Q: What does ML-r²SCAN+rVV10 give for Ba3TlP3 (Cmce)?
A: The hole effective mass mh* is 0.8 m0.